Machine-learning estimates, not calculations

P21/c Co2Al9(001) on F-43m LuNiSb(110) | surrogate r²SCAN+rVV10 (remark: this method failed a lab check: work of separation) | W_sep: 2.4 J m⁻²
I4/mmm In (001)/P6/mmm LaZn₅ (10-10) | surrogate r²SCAN+rVV10 | W_sep: 1.9 J m⁻²
Pnma FeB(110) on Im-3m Nb(110) | surrogate r²SCAN+rVV10 | W_sep: 4.1 J m⁻²
F-43m ZnTe (110)/C2/m SrBi₂O₄ (100) | surrogate r²SCAN+rVV10 | W_sep: 0.38 J m⁻²
P6₃/mmc Hf (10-10)/C2/c BiVO₄ (010) | surrogate r²SCAN+rVV10 (remark: this method failed a lab check: work of separation) | W_sep: 3.22 J m⁻²
Fm-3m NdS (100)/P4mm PbTiO₃ (100) | surrogate r²SCAN+rVV10 (remark: this method failed a lab check: work of separation) | W_sep: 2.45 J m⁻²
P6₃mc MoN (10-10)/Pm-3m SrZrO₃ (100) | surrogate r²SCAN+rVV10 (remark: this method failed a lab check: work of separation) | W_sep: 2.18 J m⁻²
P6₃/m AcCl₃ (10-10)/R-3c ScBO₃ (10-14) | surrogate r²SCAN+rVV10 | W_sep: 0.83 J m⁻²
Fm-3m TiN (100)/Fm-3m La (110) | surrogate r²SCAN+rVV10 | W_sep: 1.74 J m⁻²
C2/c Cu₆Sn₅ (001)/R-3m CaCN₂ (01-12) | surrogate r²SCAN+rVV10 (remark: this method failed a lab check: work of separation) | W_sep: 0.82 J m⁻²
P2₁/c Ba₂Bi₂O₅ (10-1)/R-3m RbErO₂ (10-14) | surrogate r²SCAN+rVV10 | W_sep: 0.56 J m⁻²
Pa-3 MgTe₂ (110)/Pnma P₂O₅ (100) | surrogate r²SCAN+rVV10 | W_sep: 0.57 J m⁻²
Pnnm CrB4(100) on P63/mmc Ru(10-10) | surrogate r²SCAN+rVV10 | W_sep: 5.47 J m⁻²
P-3m1 AgScSe2(0001) on P63/m Si3N4(0001) | surrogate r²SCAN+rVV10 | W_sep: 1.5 J m⁻²
I4/mmm TiAl3(001) on Cmcm InPO4(011) | surrogate r²SCAN+rVV10 (remark: this method failed a lab check: work of separation) | W_sep: 2.12 J m⁻²
Pm-3m ZrRu (111)/Cmcm CaAg (010) | surrogate r²SCAN+rVV10 | W_sep: 2.49 J m⁻²
I4/mcm TiSb2(101) on Fm-3m CeO2(111) | surrogate r²SCAN+rVV10 (remark: this method failed a lab check: work of separation) | W_sep: 1.57 J m⁻²
C2/m AlNbO₄ (20-1)/Fm-3m Ar (111) | surrogate r²SCAN+rVV10 | W_sep: 0.18 J m⁻²
Pmmn Ag₃Sn (021)/P6₃/mmc Ti (10-10) | surrogate r²SCAN+rVV10 | W_sep: 3.27 J m⁻²
Pnma Pd₃B (001)/R-3m AgScO₂ (0001) | surrogate r²SCAN+rVV10 (remark: this method failed a lab check: work of separation) | W_sep: 1.99 J m⁻²
P6₃/mmc Zn (0001)/Pnma Sb₂Se₃ (100) | surrogate r²SCAN+rVV10 (remark: this method failed a lab check: work of separation) | W_sep: 0.36 J m⁻²
I4/mcm W5Si3(110) on P3121 GeO2(10-11) | surrogate r²SCAN+rVV10 (remark: this method failed a lab check: work of separation) | W_sep: 2.49 J m⁻²
Fm-3m Ir₂P (111)/Pm-3n Mo₃Ga (110) | surrogate r²SCAN+rVV10 | W_sep: 4.53 J m⁻²
F-43m SiC (110)/Cmc2₁ Bi₂SiO₅ (100) | surrogate r²SCAN+rVV10 | W_sep: 3.08 J m⁻²